Approximate values from a learned model for real and hypothetical materials (not first-principles results)

When Cs6Sc3P7Ru3Pt2 [Fm-3m] is calculated with ML-r2SCAN meta-GGA, the phonon contribution to the Helmholtz free energy (T = 50 K) is 29.8 meV atom⁻¹.

We ran ML-r2SCAN meta-GGA on ScZn3Ge [Pm-3m] and found that its phonon contribution to the Helmholtz free energy (T = 100 K) is 21.3 meV atom⁻¹.

When RuPd6Zn [P4/mmm] is calculated with ML-r2SCAN meta-GGA, the normalized volume derivative of the magnetic moment, (V/M)(dM/dV) is 0.87.

When K4ZnMnP4O14 [P4_2/m] is calculated with ML-r2SCAN+U, the magnetization is 0.151 T.

We ran ML-HSE06 hybrid DFT on SrNiC2 [P41] and found that its estimated smallest direct gap including spin–orbit coupling (SOC) is 1.00 eV.

We ran ML-r2SCAN meta-GGA on Na6ZnSi2 [C2/m] and found that its electron effective mass mn* (density of states) is 0.57 mₑ.

We ran ML-r2SCAN with spin–orbit coupling on ZnNiP2S6 [P21] and found that its spin-orbit-induced spin splitting in the valence band is 1.58 meV.

When Y2RhGa [Amm2] is calculated with ML-r2SCAN meta-GGA, the spectral reflectance R(λ) at 550 nm is 54.9 %.

When Li2NiGeO4 [P2/m] is calculated with ML-r2SCAN+U, the constant-volume specific heat capacity at 298 K is 0.705 J g⁻¹ K⁻¹.

When RbCoF5 [P-1] is calculated with ML-r2SCAN+U, the energy of the next same-spin conduction band above the lowest conduction band is 0.07 eV.

We ran ML-r2SCAN meta-GGA on YZr4Cu8As3N6 [Pm] and found that its average interband ε₂ between 800 and 2500 nm is 11.5.

When Sr6Al3FeSn3Rh [P3m1] is calculated with ML-r2SCAN meta-GGA, the ε″ (interband, 0.5 eV) is 17.0.

We ran ML-r2SCAN meta-GGA on TaWPd2 [P4/mmm] and found that its universal anisotropy index A^U is 1.37.

We ran ML-r2SCAN with spin–orbit coupling on ZrSn(SeO4)2 [C2/m] and found that its r2SCAN band gap with spin-orbit coupling is 3.61 eV.

We ran ML-r2SCAN+rVV10 on a neutral missing O atom in Sc2OCl3 [C2/m] (O-rich chemical potentials) and found that its formation energy before geometry optimization is 7.0 eV.

When Ca2MgNP [Cmc2_1] is calculated with ML-HSE06 hybrid DFT, the below-gap reflectance is 0.186.

When Y3CoTe6 [C2/m] is calculated with ML-r2SCAN meta-GGA, the net spin moment is 0.000 μ_B/atom.

When BaNbRuAs2 [I-4m2] is calculated with ML-r2SCAN meta-GGA, the energy of the lowest plasmon mode is 13.7 eV.

When BaGa2Sn2 [I4/mmm] is calculated with ML-r2SCAN meta-GGA, the constant-volume specific heat capacity at 298 K is 0.237 J g⁻¹ K⁻¹.

We ran ML-r2SCAN meta-GGA on C9H9NNaO7PS [P-1] and found that its average ħω_LO is 49.2 meV.

When Sc4Ga2Al5 [P2/m] is calculated with ML-r2SCAN meta-GGA, the ε″ (interband, 1 eV) is 31.6.

We ran ML-r2SCAN with HSE06's shift on a-TiO2–Ta2O5–Al2O3–SiO2 (82.1 mol% TiO2, 11 mol% Ta2O5, 4.6 mol% Al2O3, 2.3 mol% SiO2) (remark: a learned potential made the glass; this method failed a lab check) and found that its RI at 633 nm is 2.283.

When a neutral missing Cd atom in Cu2CdSn3S8 [R-3m] (Cd-rich chemical potentials) is calculated with ML-r2SCAN+rVV10, the formation energy before geometry optimization is 3.14 eV.

When CuIrGa2 [P4/mmm] is calculated with ML-r2SCAN meta-GGA, the abs(P(EF)) is 4.0 %.